Estimated by a model fitted to DFT

Crystal  Functional  Remark  Work of separation W_sep [J/m^2]
hexagonal CrSb(10-10)/tetragonal Nb₅Se₄(110)  ML-r²SCAN+rVV10  -  0.88
orthorhombic Pd₃S(001)/NaCl-type InTe(100)  ML-r²SCAN+rVV10  -  1.95
SiC(110) (zinc blende type)–Zn(0001) interface  ML-r²SCAN+rVV10  this method failed its lab check  1.94
cubic PbTiO₃(100)/cubic AlP(100)  ML-r²SCAN+rVV10  -  1.97
orthorhombic PtGe₂(110)/cubic C(110)  ML-r²SCAN+rVV10  this method failed a lab check: work of separation  2.78
P6/mmm YCu5(10-10) on Fm-3m ScSe(100)  ML-r²SCAN+rVV10  -  1.42
cubic SnTe(100)/tetragonal HgCdTe₂(100) [zincblende (110)]  ML-r²SCAN+rVV10  -  0.48
Sc-terminated aluminium diboride-type ScB₂(0001)–Pt₃Sn(111) interface  ML-r²SCAN+rVV10  this method has passed no lab check, and failed one on pairs that react  4.34
cubic VN(100)/hexagonal KSnAs(10-10)  ML-r²SCAN+rVV10  this method failed a lab check: work of separation  0.79
cubic AuZn(110)/cubic Laves phase YNi₂(111)  ML-r²SCAN+rVV10  -  3.16
hexagonal HfB₂(10-11)/MAX-phase Ti₂GaN(0001)  ML-r²SCAN+rVV10  -  4.44
tetragonal Mo₃B₂(201)/C49 ZrSi₂(010)  ML-r²SCAN+rVV10  -  3.96
hexagonal Tc(10-11)/hexagonal Ru(0001)  ML-r²SCAN+rVV10  -  5.51
trigonal Ti₆O(0001)/hexagonal Pt₂B(0001)  ML-r²SCAN+rVV10  -  5.93
P4/mbm V3B2(110) on R-3m Ti5Al2C3(0001)  ML-r²SCAN+rVV10  -  5.37
R32 Ni3S2(21-31) on P4/nmm LaCuOSe(100)  ML-r²SCAN+rVV10  this method failed a lab check: work of separation  1.13